| formula | space group | theory | remark | result |
|---|---|---|---|---|
| rhombohedral Zn2CuBa | R3m | ML-r²SCAN | - | volume-normalised absorption cross-section of a small spherical particle in water over 700–1350 nm 5.32 μm²/μm³ |
| triclinic BeCa2GeSiO7 | P1 | ML-r²SCAN+rVV10 | - | valence band DOS mass 8.6 m₀ |
| orthorhombic In2Ti3LaAs3O6 | Pmm2 | ML-r²SCAN | - | average imaginary part of the interband relative permittivity (800–2500 nm) 5.5 |
| tetragonal Sn2PdSc2 | P4/mbm | ML-r²SCAN | - | reflection dip wavelength λ_dip 529 nm |
| triclinic ReGaCrV3O10 | P-1 | ML-r²SCAN+U | - | B 224 GPa |
| orthorhombic Zn6TiCu5 | Cmmm | ML-r²SCAN | - | DOS at the Fermi level 0.316 per eV per atom |
| Sr4Ru6S18F | I23 | ML-r²SCAN | - | E_coh 4.56 eV/atom |
| orthorhombic NiK3Si4(010) surface | Pnma | ML-r²SCAN | - | filled surface-state position with respect to the VB maximum 0.130 eV |
| triclinic CrNiZnO5 | P-1 | ML-r²SCAN+U | - | Poisson's ratio ν 0.298 |
| orthorhombic HfRbF5 | Cmce | ML-r²SCAN + SOC | - | spin-orbit-induced spin splitting in the conduction band 0.0 meV |
| triclinic AuNiF5 | P-1 | ML-r²SCAN | - | phonon band centre 279 1/cm |
| Pd6SiSb2 | P-62m | ML-r²SCAN | - | atomisation energy per atom including spin-orbit effects 4.33 eV/atom |
| hexagonal LuLaH6O6 | P63/m | ML-r²SCAN | - | E_ZPE 166 meV per atom |
| amorphous Zr50Y27Ti23 oxide | - | ML-r²SCAN with HSE06's shift | a learned potential made the glass; this method failed a lab check | n at 633 nm 2.175 |
| BaZn6Al4 | P-6m2 | ML-r²SCAN | - | average volume per atom 18.0 Å³/atom |